Surrogate-model predictions

{"compound": "tetragonal ZrO2", "system": "interstitially diffusing Be in charge state +2", "method": "ML-predicted r2SCAN", "activation energy for migration [eV]": 1.1}
{"compound": "CaF2", "system": "Te atom at an interstitial site with charge +2, fluorite-type", "method": "ML-r2SCAN", "migration barrier [eV]": 1.51}
{"compound": "Si3N4", "space_group": "P63/m", "system": "vacancy-mediated Te diffusion, β-phase, on N's site, paired with a vacancy of N, charge +2", "method": "ML-estimated r2SCAN", "diffusion barrier [eV]": 5.2}
{"compound": "rutile GeO2", "system": "interstitially diffusing Sb [+3]", "method": "estimated r2SCAN", "activation energy for migration [eV]": 1.84}
{"compound": "cuprite Cu2O", "system": "Co interstitial in the +3 charge state", "method": "surrogate r2SCAN", "migration barrier [eV]": 0.95}
{"compound": "Ti", "space_group": "P63/mmc", "system": "vacancy-assisted B on Ti sites (with V_Ti), hcp", "method": "estimated r2SCAN", "migration barrier [eV]": 1.2}
{"compound": "SiC", "space_group": "P63mc", "system": "W migration by the interstitial mechanism, 4H, charge +2", "method": "ML-predicted r2SCAN", "migration barrier [eV]": 2.45}
{"compound": "ZnTe", "system": "As substituting Zn and migrating via a Zn vacancy carrying total charge +1, zinc-blende", "method": "ML-estimated r2SCAN", "migration energy [eV]": 1.98}